Estimates, from a fitted model

Columns: ML-estimated band gap E_g [electron-volts]; ML-estimated melting point [K]; ML-estimated Debye temperature [kelvin]; ML-estimated rigidity modulus [GPa]; ML-estimated Young modulus [GPa]
Mn0.6Pb0.4TiO3, 2.32, 1539, 445, 67, 168
Ba3Lu2TeO9, 4.20, 2448, 424, 82, 200
K3Nd4AgGe3S14, 2.76, 1279, 252, 19.4, 49.4
BCl2F, 7.10, 172, 151, 3.37, 8.5
Ba1.8Ca0.2O5Te, 3.89, 1882, 340, 43.2, 110
Cd0.7Zn0.3O, 2.61, 1583, 335, 38.1, 102
MoSe1.46Te0.54, 1.38, 1465, 242, 33.3, 80
Hf2CoS2N2 (C2/m), 1.34, 1951, 341, 64, 165
MgPSe, 1.97, 1384, 307, 29.2, 73
Sr0.76La1.24CdO4, 3.85, 1858, 350, 47.5, 122
Al1.95Cu0.05S2.9, 3.44, 1338, 471, 42.2, 109
Hf0.7Ti0.3Se2, 0.44, 1499, 199, 23.1, 56
Cs2LiHoBr6, 5.86, 1003, 148, 9.5, 23.6
ZnGe4S12, 2.84, 843, 239, 13.1, 33.1
Sr2CaCoWO7, 2.29, 1928, 408, 62, 155
KH5Co3N2O5, 2.69, 843, 348, 19.9, 51
NaNdZnTe3, 1.54, 1228, 170, 14.6, 36.8
BaGa2P3.96Sb0.04O14, 5.56, 1377, 472, 45.6, 109
CdErCu0.8Rb0.2S3 (Pnma), 2.20, 1365, 245, 25.5, 66
RbBaSbS4, 2.69, 1010, 172, 9.8, 24.9
V4SiTe4, 0.17, 1447, 236, 28.4, 70
orthorhombic PdSeO (Pbca), 0.92, 1000, 235, 24.9, 63
Ru0.9Pd0.1S2, 1.17, 1681, 507, 110, 267
MgSiSb2, 1.36, 955, 245, 21.9, 57